Read every value below as a machine-learned estimate of what the stated method would give, not as a calculation or measurement. Some random noise has been added.

If you need the pair binding strength (energy by which the neutral pair lies below its separate neutral constituents) for the F_Ge substitutional defect and the Pt_i defect in adjacent positions in the SiGe, ordered as zinc blende (the real alloy is random) lattice, ML-predicted HSE06 gives about 3.1 eV.
System: Al at an interstitial site as a nearest neighbour of a single W interstitial in SiGe (F-43m); functional: ML-predicted HSE06; pair dissociation energy (energy needed to split the neutral pair into isolated neutral defects): 0.8 eV.
Density functional theory with ML-predicted HSE06 puts the binding energy (separated minus paired, all defects neutral) for one H atom in place of a host Ge atom adjacent to the Y-on-Si substitution in SiGe, ordered as zinc blende (the real alloy is random) at 3.42 eV.
With exchange and correlation described by ML-predicted HSE06, the total vacancy-dopant binding energy for a monovacancy with one C and three N substituted in its first shell in Ge (remark: all defects neutral) is 5.7 eV.
Within the ML-predicted HSE06 approximation, the neutral-pair binding energy for a pair of adjacent defects in SiGe, ordered as zinc blende (the real alloy is random) comprising a single Ag atom replacing Si and the La_Si substitutional defect takes the value about 1.02 eV.
As for SiGe, ordered as zinc blende (the real alloy is random) in which the Ge vacancy has captured the Co_i defect (remark: all defects neutral), the pair binding energy with ML-predicted HSE06 comes out at 3.7 eV.
The ML-predicted HSE06 number for the stepwise interstitial binding energy of silicon containing Ti at an interstitial site attached to a vacancy whose nearest neighbours include two Ga (remark: all defects neutral) is 2.2 eV.
Within ML-predicted HSE06, the binding energy of the added interstitial for the Li interstitial trapped by the dopant-decorated vacancy Te2V in silicon (remark: all defects neutral) comes to 1.3 eV.
For an interstitial Nb atom next to substitutional Li on the Ge site in Ge (Fd-3m), ML-predicted HSE06 gives the neutral binding energy (referenced to the two isolated neutral defects, positive if pairing is favoured) as 2.7 eV.
Next is Ag on a host lattice site and Co on a host lattice site side by side in silicon (remark: all defects neutral), where ML-predicted HSE06 puts the defect-pair binding energy at about 0.4 eV.
The ML-predicted HSE06 interstitial trapping energy for a single B4V defect in Ge (Fd-3m) after capturing an extra C atom between lattice sites (remark: all defects neutral) is about 3.8 eV.
